Estimated by a model fitted to DFT

TiIr₃(110) grown on ErAuSn(110) / ML-estimated r2SCAN+rVV10 (remark: this method failed a lab check: work of separation) / interfacial work of separation: 3.8 J m-2
Co₂Si(101) grown on MgI₂(0001) / ML-estimated r2SCAN+rVV10 (remark: this method failed a lab check: work of separation) / interfacial work of separation: 0.5 J m-2
Ru(10-11) grown on ZrW₂(111) / ML-estimated r2SCAN+rVV10 / interfacial work of separation: 6.2 J m-2
PrMg(100) grown on LuS(100) / ML-estimated r2SCAN+rVV10 / interfacial work of separation: 1.8 J m-2
PdSb₂(111) grown on Na₃Sb(0001) / ML-estimated r2SCAN+rVV10 (remark: this method failed a lab check: work of separation) / interfacial work of separation: 1 J m-2
Dy(10-10) grown on WN(0001) / ML-estimated r2SCAN+rVV10 / interfacial work of separation: 5 J m-2
YMg(110) grown on ZrRu(100) / ML-estimated r2SCAN+rVV10 / interfacial work of separation: 4.4 J m-2
C2/m Ta2Te3(20-1) on Im-3m Mo(110) / ML-estimated r2SCAN+rVV10 / interfacial work of separation: 1.7 J m-2
CdP₂(100) grown on CuCl(100) / ML-estimated r2SCAN+rVV10 / interfacial work of separation: 0.9 J m-2
Fm-3m Ir(110) on Pbam Ca2SnO4(101) / ML-estimated r2SCAN+rVV10 (remark: this method failed a lab check: work of separation) / interfacial work of separation: 1.8 J m-2
Ba₃As₁₄(010) grown on SrSnO₃(001) / ML-estimated r2SCAN+rVV10 / interfacial work of separation: 0.7 J m-2
NbPd₃(001) grown on ScNiBi(100) / ML-estimated r2SCAN+rVV10 (remark: this method failed a lab check: work of separation) / interfacial work of separation: 3.1 J m-2
Co₂Si(101) grown on Pt(100) / ML-estimated r2SCAN+rVV10 / interfacial work of separation: 4.8 J m-2
CaTi₂O₄(021) grown on Li(110) / ML-estimated r2SCAN+rVV10 / interfacial work of separation: 2.1 J m-2
P4/nmm TaMoN(001) on R-3m RbPrSe2(0001) / ML-estimated r2SCAN+rVV10 (remark: this method failed a lab check: work of separation) / interfacial work of separation: 0.3 J m-2
Ni(100) grown on BaZnOS(010) / ML-estimated r2SCAN+rVV10 (remark: this method failed a lab check: work of separation) / interfacial work of separation: 1.6 J m-2
Zr₂Se(010) grown on NiSi(001) / ML-estimated r2SCAN+rVV10 / interfacial work of separation: 3.1 J m-2
Bi₂O₂Te(103) grown on cubic CuI(110) / ML-estimated r2SCAN+rVV10 / interfacial work of separation: 0.5 J m-2
CoAl(110) grown on TiSe₂(0001) / ML-estimated r2SCAN+rVV10 / interfacial work of separation: 1.1 J m-2
Pnma SnSe(100) on R-3m RbTbSe2(10-14) / ML-estimated r2SCAN+rVV10 / interfacial work of separation: 0.5 J m-2
MgAu(110) grown on MgF₂(110) / ML-estimated r2SCAN+rVV10 (remark: this method failed a lab check: work of separation) / interfacial work of separation: 0.6 J m-2